Rough figures, taken from calculations and perturbed at random

approximate HSE06 gives the N_{C}-H_{i} complex in 4H-silicon carbide an association energy for Fermi level at the conduction band minimum (isolated defects minus complex) of 0.68 eV.
approximate HSE06 predicts that Ti on Hf's site next to interstitial Li in monoclinic HfO2 (space group P21/c) (remark: some electrons of Li_i(-1) may be the host's own) has an association energy for Fermi level at the conduction band minimum (isolated defects minus complex) of 0.73 eV.